crystal & space group & system & method & remark & result \\
\hline
a-Si0.4Ta0.3Mg0.2Al0.1O1.9 & - & - & ML-DFT (r2SCAN) & a learned potential made the glass & form. energy -2.96 eV/atom \\
a-C-H-B (27 at.% H and 25 at.% B, balance C, density 2.033 g/cm³) & - & - & ML-r2SCAN+rVV10 & a learned potential made the glass & elastic modulus (E) 191 GPa \\
LaScO3/Ca0.5Pb0.5SnO3 heterojunction on a (001) AgNbO3 substrate & - & - & an ML model of a dielectric-dependent hybrid + spin-orbit coupling & this method failed a lab check & VBO (LaScO3 − Ca0.5Pb0.5SnO3) -0.74 eV \\
ZrO2–crystalline TaTiC2 interface & - & - & ML-DFT (r2SCAN) & a learned potential made the glass; this method failed a lab check & effective workfunction Φ_eff 4.00 eV \\
body-centered tetragonal In & - & silicon dissolved at low concentration & ML-DFT (r2SCAN) & - & E_sol relative to the pure solute element 1.24 eV \\
YAsO4 & Cmcm & - & ML-r2SCAN, quasi-harmonic to first order & - & mean linear thermal expansion coefficient at 300 K from r2SCAN 3.8 ppm/°C \\
PuHfGa8Rh9 & Pmn21 & - & ML-DFT (r2SCAN) & - & intraband plasma frequency 2.43 eV \\
triclinic AuSi29N40 & No. 1 & - & ML-DFT (r2SCAN) & - & G 127 GPa \\
NbAs(103) grown on BaMgF4(010) & - & - & ML-r2SCAN+rVV10 & this method failed a lab check & work of separation per unit area 0.41 J/m^2 \\
monoclinic Bi4Re16Ta14Zr4Li & No. 8 & - & ML-DFT (r2SCAN) & - & formation energy -0.32 eV/atom \\
Pm-3m PrHg(110) on Fm-3m HfO2(110) & - & - & ML-r2SCAN+rVV10 with HSE06 band edges & this method failed a lab check; 4f levels left out & barrier height ΦBn 0.98 eV \\
Ba0.5Pb0.5Hf0.25Ti0.75O3/Sr0.5Pb0.5SnO3 on LaScO3(001) & - & - & an ML model of a dielectric-dependent hybrid + spin-orbit coupling & this method failed a lab check & CBO (Sr0.5Pb0.5SnO3 − Ba0.5Pb0.5Hf0.25Ti0.75O3) 0.36 eV \\
a-As0.11Sb0.09Se0.8 & - & - & ML-hybrid DFT (HSE06) & a learned potential made the glass & estimated Eg excluding tail states 1.87 eV \\
monoclinic Zn6Cs4F19 & No. 5 & - & ML-hybrid DFT (HSE06) & - & estimated Eg 0.08 eV \\
Al2O3–W3Ti interface & - & - & ML-DFT (r2SCAN) & a learned potential made the glass; this method failed a lab check & effective workfunction Φ_eff 3.87 eV \\
orthorhombic Os2USiC & No. 63 & - & ML-hybrid DFT (HSE06) & - & estimated Eg 0.00 eV \\
Mo(110) on SiC(10−10) (4H structure) & - & - & ML-r2SCAN+rVV10 with HSE06 band edges & - & barrier height ΦBn 1.56 eV \\
monoclinic ZrPd3 & No. 12 & Pd–Zr exchange defect, charge: 0 & ML-DFT (r2SCAN) & - & formation energy of a close antisite pair 2.27 eV \\
orthorhombic Co2ZnO4 & No. 74 & Co on the Zn site & ML-hybrid DFT (HSE06) & further charges may be stable & donor level (0/+1) above Ev 1.07 eV \\
a-Si0.6La0.34Sr0.06O1.77 & - & - & ML-r2SCAN with HSE06's shift & a learned potential made the glass; this method failed a lab check & estimated Eg (Tauc) 6.46 eV \\
a-Zr0.88Ge0.12O2 & - & - & ML-r2SCAN with HSE06's shift & a learned potential made the glass; this method failed a lab check & estimated Eg (Tauc) 5.10 eV \\
CdF2(111) with a K(110) overlayer & - & - & ML-r2SCAN+rVV10 with HSE06 band edges & this method failed a lab check & barrier height ΦBn -0.04 eV \\
In0.1875Al0.8125As0.4375Sb0.5625/AlAsSb (87.5% Sb) heterojunction on a (110) InAs0.9375Sb0.0625 substrate & - & - & ML-HSE06 + spin-orbit coupling & this method failed a lab check & VBO (In0.1875Al0.8125As0.4375Sb0.5625 − AlAs0.125Sb0.875) -0.05 eV \\
HgCdTe (43.75% Hg)/Zn0.1875Cd0.0625Mg0.75Te heterojunction on a (110) InSb substrate & - & - & ML-HSE06 + spin-orbit coupling & this method failed a lab check & VBO (Hg0.4375Cd0.5625Te − Zn0.1875Cd0.0625Mg0.75Te) 0.70 eV \\